Surrogate-model predictions

Crystal & Case & Functional & Binding energy of the complex formed via Sb_Ga(0) + H_i(-1) → Sb_Ga–H_i(-1) [eV] \\
\hline
zinc-blende GaP & Sb on Ga's site next to interstitial H & ML-estimated HSE06 & 0.51 \\